According to ML-r²SCAN, the (001) surface of Li3Fe5O8 in P21/m has a tensile surface stress averaged over directions of -0.1 N/m.

According to ML-r²SCAN, the TiAg₄O₄(111) surface in P4₂/n, tetragonal has a tensile surface stress averaged over directions of 0.5 N/m.

At the ML-r2SCAN+U level, the (100) surface of CdRh2O4 in Fd-3m shows a tensile surface stress averaged over directions of 0.6 N/m.

At the ML-r²SCAN level, the (110) surface of RhTaSn in I4/mmm shows a tensile surface stress averaged over directions of 2.3 N/m.

At the ML-r2SCAN+rVV10 level, a (0001)-oriented surface of SnO₂ (stannic oxide) in P-3m1, trigonal shows a tensile surface stress averaged over directions of 0.1 N/m.

According to ML-r²SCAN, the InTiRu₂(111) surface in Fm-3m, cubic has a tensile surface stress averaged over directions of 1.5 N/m.

According to ML-r²SCAN, the Ni₃Te(041) surface in Cmcm, orthorhombic has a tensile surface stress averaged over directions of 1.5 N/m.

At the ML-r²SCAN level, the LaSeO₄Cl(11-2) surface in P2₁/c, monoclinic shows a tensile surface stress averaged over directions of 0.8 N/m.

According to ML-r²SCAN, the Mg₃Ge₂O₇(100) surface in Cmc2₁, orthorhombic has a tensile surface stress averaged over directions of -0.3 N/m.

According to ML-r²SCAN, the (2-1-11) surface of Ta8Rh8N7O in P31m has a tensile surface stress averaged over directions of 2.7 N/m.

According to ML-r²SCAN, the PdMg₂Ba(001) surface in Cmcm, orthorhombic has a tensile surface stress averaged over directions of 0.3 N/m.

At the ML-r²SCAN level, the Ru₂GdSi₂(101) surface in C222, orthorhombic shows a tensile surface stress averaged over directions of 1.4 N/m.

At the ML-r²SCAN level, the IrBeO₄(001) surface in Cmmm, orthorhombic shows a tensile surface stress averaged over directions of 0.6 N/m.

According to ML-r2SCAN+rVV10, the Hg₄Sn₂GaHSe₉(001) surface in I-42m, tetragonal has a tensile surface stress averaged over directions of 0.2 N/m.

According to ML-r²SCAN, the SnMgTb(211) surface in I4/mmm, tetragonal has a tensile surface stress averaged over directions of 0.7 N/m.

At the ML-r²SCAN level, the (101) surface of SrLa2Cu2O6 in I4/mmm shows a tensile surface stress averaged over directions of 1.4 N/m.